Estimated by a model fitted to DFT

1. tetragonal BaTiO₃(100) grown on cubic CsPbBr₃(110): ML-predicted r²SCAN+rVV10 work per unit area to separate the interface into two free surfaces 0.3 J m-2
2. orthorhombic NiSi(111) grown on cubic HoTe(100): ML-predicted r²SCAN+rVV10 work per unit area to separate the interface into two free surfaces 2.01 J m-2
3. cubic SrMg(100) grown on tetragonal FePt(101): ML-predicted r²SCAN+rVV10 work per unit area to separate the interface into two free surfaces 2.72 J m-2
4. cubic NaCl(110) grown on ilmenite-type CaSnO₃(101̄4): ML-predicted r²SCAN+rVV10 work per unit area to separate the interface into two free surfaces 0.77 J m-2
5. hexagonal Hf(101̄1) grown on orthorhombic Ta₅B₆(010): ML-predicted r²SCAN+rVV10 work per unit area to separate the interface into two free surfaces 5.37 J m-2
6. TiN(001) in contact with Ga₂O₃(100) (β-gallia structure): ML-predicted r²SCAN+rVV10 (remark: this method failed a lab check: a work of adhesion's change between two substrates) reversible work per unit area to separate the interface into two free surfaces 0.79 J m-2
7. P63/mmc Ti2AlN(0001) on R-3m Al4C3(0001): ML-predicted r²SCAN+rVV10 (remark: this method failed a lab check: work of separation) work per unit area to separate the interface into two free surfaces 2.46 J m-2
8. tetragonal Fe₂B(101) grown on tetragonal BaTiO₃(110): ML-predicted r²SCAN+rVV10 (remark: this method failed a lab check: work of separation) work per unit area to separate the interface into two free surfaces 1.25 J m-2